Properties predicted by machine learning for known or invented materials

Compound, Space group, Case, Theory, Remark, Result
NaHoS2, Cm, -, ML-r2SCAN+rVV10, -, elastic modulus c33 86 GPa
SrGa2Ge2O8, P21/c, "Cl on O's site, in the growth that favours it most", ML-r2SCAN with HSE06 band edges, further charges may be stable, "E_f(q = +1, E_F = E_VBM) -1.7 eV"
YScSe2Br2, Pmm2, -, ML-r2SCAN + SOC, -, conduction-electron spin splitting 0 meV
Zn2Fe2O5, No. 2, "neutral O vacancy (V_O), O-rich chemical potentials", ML-r2SCAN, -, net moment change 0.0 μB
RbSr3InSe11, No. 8, -, ML-r2SCAN+rVV10 shifted to the HSE06 gap, -, ideal solar conversion efficiency of a 0.5 micron thick PV cell without phonon-assisted absorption 20 %
Cd2TaMnO6, No. 149, 300 K, ML-r2SCAN+U, -, κ_L at 100 nm grain size 2.2 W/mK
Ru2SiP, No. 14, -, ML-r2SCAN, -, hyperbolic bandwidth 0.00 eV
PrPt7Si2, I4/mmm, -, ML-r2SCAN, -, unscreened Drude plasma energy 4.1 eV
Na2UTeO7, No. 40, -, ML-r2SCAN, -, maximum shear piezoelectric coefficient d 6 pC/N
CaPaGa5P2, No. 107, -, ML-r2SCAN, -, solar absorptance of an opaque sample 41 %
NaHg4SbO7, P63mc, -, ML-r2SCAN, -, maximum energy harvesting figure of merit 0.4 GPa
CaLaZn6, No. 123, -, ML-r2SCAN, -, interband ε_2 at 1 eV 42
ordered Rb0.5Na0.5NH2WO3, No. 2, -, ML-r2SCAN, -, Poisson's ratio (μ) 0.30
KF (potassium fluoride), No. 63, -, ML-r2SCAN+rVV10 shifted to the HSE06 gap, -, predicted absorption edge offset above E_g 0.08 eV
Sc9Cu4SeS2O26, No. 63, -, ML-r2SCAN shifted to the HSE06 gap, -, predicted absorption edge offset above E_g 0.12 eV
CrH2As3O10, No. 14, -, ML-r2SCAN+U shifted to the HSE06 gap, -, zero-frequency electronic refractive index 1.7
P4/mmm TaRu(101) on Cmcm TiSi2(021), -, -, ML-r2SCAN+rVV10, -, interfacial contact potential -0.3 eV
Ti5PdAg4, P4/mmm, -, ML-r2SCAN, -, negative of the ratio of the real to the imaginary part of the permittivity at 633 nm 0.2
Mg4NiIn, C2/c, -, ML-r2SCAN, -, reflectivity for light of wavelength 650 nm 72 %
La2Au4AlSi3, No. 166, -, ML-r2SCAN, -, interband ε_2 at 0.75 eV 32
WTaIr2, No. 25, -, ML-r2SCAN, "probably metallic, and in good metals electrons carry most of the heat", minimum lattice thermal conductivity 0.9 W/mK
CeNI, R-3m, -, ML-r2SCAN+rVV10, -, vibrational free energy at 298 K -13 meV per atom
Ag(111) on MgB2(10−11) (aluminium diboride structure), -, -, ML-r2SCAN+rVV10, this method failed a lab check, work of adhesion (capped at twice the metal surface energy) 2.0 J m⁻²
CaDyMnS4, C2/m, -, ML-r2SCAN, -, Poisson's ratio (μ) 0.31